Estimated by a model fitted to DFT

With ML-estimated r2SCAN+rVV10, we obtain for the N-terminated TaN(0001) (tungsten carbide type)–TiAl(101) interface (remark: this method has passed no lab check, and failed one on pairs that react) an ideal work of separation (W_sep) of 5.62 J/m2.
With ML-estimated r2SCAN+rVV10, we obtain for Fm-3m KBr(110) on Pnma CaSnO3(001) a separation work of 0.52 J/m2.
Calculations on the anti-anatase-type Mo2N(100)–RuAl(110) interface with ML-estimated r2SCAN+rVV10 (remark: this method has passed no lab check, and failed one on pairs that react) yield an ideal work of separation (W_sep) of 3.83 J/m2.
Calculations on trigonal BiPO4(10-10) covered by cubic HfN(100) with ML-estimated r2SCAN+rVV10 (remark: this method failed a lab check: work of separation) yield a separation work of 2.32 J/m2.
Calculations on antifluorite K2Te(111) covered by cubic NbO(100) with ML-estimated r2SCAN+rVV10 (remark: this method failed a lab check: work of separation) yield a separation work of 0.46 J/m2.
Calculations on the La-terminated X1 oxyorthosilicate-type La2SiO5(010)–Pb(001) interface with ML-estimated r2SCAN+rVV10 (remark: this method failed a lab check: a work of adhesion's change between two substrates) yield an ideal work of separation (W_sep) of 0.53 J/m2.
Calculations on P4/mmm FePt(001) on Pnnm PtGe2(010) with ML-estimated r2SCAN+rVV10 yield a separation work of 3.28 J/m2.
Calculations on A15 W(110) covered by hexagonal YB2(10-11) with ML-estimated r2SCAN+rVV10 yield a separation work of 3.53 J/m2.
With ML-estimated r2SCAN+rVV10, we obtain for cubic SrCl2(110) covered by rhombohedral As(0001) (remark: this method failed a lab check: work of separation) a separation work of 0.25 J/m2.
Calculations on trigonal Te(10-10) covered by tetragonal Cu2HgSiTe4(110) with ML-estimated r2SCAN+rVV10 yield a separation work of 0.4 J/m2.
Calculations on cubic Laves phase YRh2(100) covered by C11b TaNi2(110) with ML-estimated r2SCAN+rVV10 yield a separation work of 3.82 J/m2.
Calculations on hexagonal GaN(10-10) covered by trigonal Rb2PtC2(10-10) with ML-estimated r2SCAN+rVV10 yield a separation work of 0.57 J/m2.
With ML-estimated r2SCAN+rVV10, we obtain for rhombohedral BiAlO3(11-20) covered by orthorhombic CaTiO3(100) a separation work of 2.76 J/m2.
Calculations on tetragonal CuGaS2(101) covered by tetragonal MgSiAs2(100) with ML-estimated r2SCAN+rVV10 yield a separation work of 0.95 J/m2.
Calculations on tetragonal Ga2AsP(001) [zincblende (100)] covered by cubic LiCl(100) with ML-estimated r2SCAN+rVV10 yield a separation work of 0.31 J/m2.
Calculations on Pnma Pd3B(010) on Pna21 BeSiN2(100) with ML-estimated r2SCAN+rVV10 (remark: this method failed a lab check: work of separation) yield a separation work of 2.49 J/m2.